Ag₂Al₂Te₃S (space group #5), substitutional nickel impurity at the aluminum site (NiAl) | ML-r²SCAN+rVV10 with HSE06 band edges (remark: further charges may be stable) | (+1/0) donor level above the valence band 0.15 eV
SrAgSb (space group #62) | ML-DFT-r2SCAN | electronic dielectric constant 13.3
a-Nd₀.₉Ca₀.₁O₀.₈₈N₀.₃₈/GaN | ML-r²SCAN with hybrid band edges (remark: a learned potential made the glass; this method failed a lab check; 4f levels left out) | conduction band offset (Nd₀.₉Ca₀.₁O₀.₈₈N₀.₃₈ relative to GaN) 0.43 eV
a-BeO₀.₆₁N₀.₂₆/single-layer MoS₂ | ML-r²SCAN with hybrid band edges (remark: a learned potential made the glass; this method failed a lab check) | conduction band offset (Be₁O₀.₆₁N₀.₂₆ relative to MoS₂) 3.56 eV
Zn₉O₈F₂ (space group #115) | ML-DD-RSH-CAM with spin-orbit coupling | estimated band-gap energy 4.18 eV
PtV on amorphous ZrO2 with 4.5 O/nm² between them | ML-DFT-r2SCAN (remark: a learned potential made the glass; this method failed a lab check) | Φ_m,eff 4.51 eV
Ni(111) on Si2N2O(110) (sinoite structure) | ML-r²SCAN+rVV10 (remark: this method failed a lab check) | W_sep 2.11 J/m^2
CaV₂(PO₄)₃ (space group #119) | ML-r²SCAN+U | heat of formation -2.68 eV/atom
NbNa₂N (space group #129) | ML-DFT-r2SCAN | intrinsic resistivity at 300 K 8.9 μΩ cm
KBiTeSe (space group #160) | ML-HSE06+D3 | estimated band-gap energy 1.64 eV
Tl₂PtCl₆(110) (Fm3̄m) with a TiN(100) (Fm3̄m) overlayer, fit 3 | ML-r²SCAN+rVV10 (remark: this method failed a lab check) | W_sep 0.95 J/m^2
MnPdSO₆ (space group #163), manganese-on-palladium antisite defect (MnPd) | ML-r²SCAN with HSE06 band edges (remark: further charges may be stable) | (+1/0) donor level above the valence band 0.76 eV